Machine-learning estimates, not calculations

- 4H-SiC in P63mc, Ga on Si's site next to Mg on C's site: ML-HSE06 (remark: shallow levels aren't counted) energy of the -2/-3 transition above the valence band top 3.02 eV
- bixbyite In2O3, Be-on-In substitution in the first coordination shell of substitutional Cu on the In site: surrogate HSE06 (remark: shallow levels aren't counted) transition level above valence band (0/-1) 1.4 eV
- HfO2 in Pca21, Ca replacing a Hf atom next to La replacing a Hf atom: ML-estimated HSE06 (remark: shallow levels aren't counted) ε(-1/-3) referenced to the valence band edge 1.49 eV
- β-Ga2O3, Li on the Ga site beside a La atom occupying a Ga site: ML-predicted HSE06 (remark: shallow levels aren't counted) transition level above valence band (0/-1) 1.81 eV
- α-quartz SiO2, nearest-neighbour configuration of Sr substituting for Si and an interstitial N atom: ML-estimated HSE06 (remark: shallow levels aren't counted) ε(0/-1) referenced to the valence band edge 2.99 eV
- θ-Al2O3 in C2/m, B_Al-Ba_Al pair: ML-HSE06 (remark: shallow levels aren't counted) ε(+2/+1) above the valence band maximum 0.13 eV
- HfSiO4 in I41/amd, La_Hf substitutional defect and one Mn atom in place of a host Si atom side by side: estimated HSE06 (remark: shallow levels aren't counted) position of the 0/-1 level above the VBM 2.18 eV
- silicon, Ti_Si-C_i pair: ML-predicted HSE06 (remark: shallow levels aren't counted) 0/-1 charge-state transition energy above the VBM 1.01 eV
- wurtzite GaN, Be interstitial adjacent to a vacancy on the Ga sublattice: surrogate HSE06 (remark: shallow levels aren't counted) 0/-1 ionization level above the VBM 1.52 eV
- Hf0.5Zr0.5O2 in hafnia's polar orthorhombic form, with Hf and Zr in alternate (001) planes, nearest-neighbor pair of substitutional scandium on the hafnium sublattice and germanium substituting for hafnium: ML-predicted HSE06 (remark: shallow levels aren't counted) +1/0 charge-state transition energy above the VBM 0.61 eV
- monoclinic ZrO2 in P21/c, Si in place of one O atom beside a Cl atom occupying an O site: ML-HSE06 (remark: shallow levels aren't counted) energy of the +5/+3 transition above the valence band top 2.64 eV
- wurtzite AlN, Fe on Al's site next to Sc on Al's site: estimated HSE06 (remark: shallow levels aren't counted) +1/0 level, VBM-referenced 0.49 eV
- zinc-blende InP in F-43m, complex of the K interstitial and Ti at a site normally held by In at nearest-neighbour separation: estimated HSE06 (remark: shallow levels aren't counted) +2/+1 thermodynamic level (from VBM) 0.7 eV
- SiGe, ordered as zinc blende (the real alloy is random), Nb on the Ge site paired with P in place of one Ge atom: estimated HSE06 (remark: shallow levels aren't counted) ε(+1/0) − E_V 0.75 eV
- hexagonal La2O3, complex of carbon on the oxygen site and hafnium in place of one lanthanum atom: ML-estimated HSE06 (remark: shallow levels aren't counted) thermodynamic charge transition level (+1/0) from the valence band 3.19 eV
- C in Fd-3m, nearest-neighbor pair of silicon in place of one carbon atom and antimony on the carbon site: estimated HSE06 (remark: shallow levels aren't counted) ε(+2/+1) referenced to the valence band edge 0.03 eV